| Formula | Space group | Case | Theory | Remark | Result |
|---|---|---|---|---|---|
| CaH4P2O8 | P-1 | - | ML-r²SCAN | - | hole effective mass m_p* 13.2 m_e |
| non-crystalline S0.64Ge0.27Te0.09 | - | - | ML-r2SCAN+rVV10 | a learned potential made the glass | formation energy per atom (E_form) -0.20 eV atom⁻¹ |
| KNbO3/CaHf0.5Sn0.5O3 on BiGa0.75In0.25O3(001) | - | - | an ML model of a dielectric-dependent hybrid + SOC | this method failed a lab check | conduction band offset ΔE_c (positive if lower in KNbO3) 3.36 eV |
| non-crystalline Te0.5Se0.32Ge0.18 | - | - | ML-r2SCAN with HSE06's shift | a learned potential made the glass; this method failed a lab check | estimated Tauc band gap 0.89 eV |
| Ho6SO12(0001) surface | R-3 | from the bulk band edges | ML-r²SCAN | 4f levels left out | E_vac − E_VBM 6.17 eV |
| NbRhTe4 bilayer | - | - | ML-r2SCAN+rVV10 | this method failed a lab check | energy per unit area required to separate the layers 0.367 J/m² |
| amorphous Co66Fe16Al12B6 | - | - | ML-r²SCAN | a learned potential made the glass | mass density ρ_m 7.74 g/cm^3 |
| ZrC (100) contact to ML Bi2Se3 | - | - | ML-r2SCAN+rVV10 | - | rigid work of separation 0.57 J/m² |
| Ca2FeMoO6 | P2_1/c | - | ML-r2SCAN+U | without LO-TO splitting | highest optical phonon frequency at Γ 761 cm^-1 |
| CaAg4Si2(010) surface | Cmmm | - | ML-r²SCAN | - | WF 3.76 eV |
| NaZnAs | P4/nmm | neutral vacant zinc site (Va_Zn), under zinc-rich conditions | ML-r²SCAN | - | formation energy 1.28 eV |
| CaPt4Bi | F-43m | - | ML-r²SCAN | - | elastic shear modulus 47.4 GPa |
| NaYMgTeSe2 | R3m | - | ML-HSE | - | clamped-ion dielectric permittivity ε(∞) 5.45 |
| LaRh4In(100) surface | F-43m | - | ML-r²SCAN | - | WF 3.63 eV |
| MgSeO4 | Cmce | - | ML-HSE | - | estimated bandgap 5.37 eV |
| BaTl14Cd10 | Immm | - | ML-r2SCAN+rVV10 | - | elastic shear modulus 9.6 GPa |